Estimates, from a fitted model

ML-estimated Debye temperature [kelvin]:
BaOP, 259
samarium strontium germanide SmSr2Ge2, 249
CeBr2Sn, 169
SrMnSi, 308
bismuth rhodium yttrium sulfide Bi2Rh1.4Y2.1S2, 211
dysprosium copper ruthenium oxide DyCuRu2O8, 425
Eu2Si5Re3, 300
MgAgNi4 intermetallic (#216), 362
In0.8Ga0.2Ni5As, 351
RbPt2 intermetallic, 188
ytterbium rhodium germanide Yb3Rh4Ge4, 253
CaSi3Au, 382
potassium chromium phosphide K2Cr3P3, 279
potassium praseodymium oxide K2PrO3, 307
NdSi7Ir3, 427
EuCdSn intermetallic, 199